Estimated by a model fitted to DFT

HfSiO4 (#141), Ga_Hf-K_Si associate; ML-estimated HSE06; binding energy (positive = bound) for Ga_Hf[1-] + K_Si[1-] -> (Ga_Hf–K_Si)[2-] 1.27 eV
2H-MoS2, Sc_Mo-Y_Mo associate; ML-predicted HSE06; binding energy (positive = bound) for Sc_Mo[2-] + Y_Mo[1-] -> (Sc_Mo–Y_Mo)[3-] -0.66 eV
4H-SiC, In_Si-Be_i associate; estimated HSE06; binding energy (positive = bound) for neutral pair from neutral constituents 2.23 eV
2H-WSe2 (P63/mmc), interstitial K next to interstitial Na; ML-estimated HSE06; binding energy (positive = bound) for K_i[1+] + Na_i[1+] -> (K_i–Na_i)[2+] -0.35 eV
zinc-blende SiGe (F-43m), Sn on Ge's site next to a vacancy of Si, an ordered alloy; ML-estimated HSE06; binding energy (positive = bound) for Fermi level at the conduction band minimum 0.7 eV
rhombohedral LaAlO3, Al_O-Fe_La associate; ML-estimated HSE06; binding energy (positive = bound) for Fermi level in the middle of the gap 2.91 eV
monoclinic HfO2, F_O-Na_Hf associate; ML-predicted HSE06; binding energy (positive = bound) for F_O[1+] + Na_Hf[1-] -> (F_O–Na_Hf)[0] 0.98 eV
sphalerite (ZnS), N_i-O_i associate; ML-predicted HSE06; binding energy (positive = bound) for N_i[1+] + O_i[0] -> (N_i–O_i)[1+] 1.24 eV
monoclinic Ga2O3, Zr_Ga-Zr_Ga associate; ML-HSE06; binding energy (positive = bound) for Zr_Ga[1+] + Zr_Ga[1+] -> (Zr_Ga–Zr_Ga)[2+] -0.31 eV
alpha-Al2O3 (R-3c), Ga on Al's site next to interstitial N; ML-HSE06; binding energy (positive = bound) for Ga_Al[0] + N_i[1+] -> (Ga_Al–N_i)[1+] 0.15 eV
CuAu-I ordered In0.5Ga0.5As, Mn_Ga-Sc_Ga associate, ordered alloy structure; ML-predicted HSE06; binding energy (positive = bound) for neutral pair from neutral constituents 0.04 eV
wurtzite GaN (P63mc), Re on Ga's site next to interstitial N; ML-estimated HSE06; binding energy (positive = bound) for Fermi level at the valence band maximum -1.31 eV
alpha-quartz SiO2 (#154), Ga_Si-Na_Si associate; ML-predicted HSE06; binding energy (positive = bound) for Ga_Si[1-] + Na_Si[1+] -> (Ga_Si–Na_Si)[0] 1.95 eV
monoclinic ZrO2 (#14), Cl_i-H_i associate; estimated HSE06; binding energy (positive = bound) for Cl_i[1-] + H_i[1+] -> (Cl_i–H_i)[0] 0.77 eV
Si, F_i-Na_i associate; ML-predicted HSE06; binding energy (positive = bound) for F_i[1-] + Na_i[1+] -> (F_i–Na_i)[0] 0.82 eV
ordered Hf0.5Zr0.5O2 (#7), Re_Hf-Sc_Zr associate, ordered alloy structure; surrogate HSE06; binding energy (positive = bound) for Re_Hf[0] + Sc_Zr[1-] -> (Re_Hf–Sc_Zr)[1-] 0.07 eV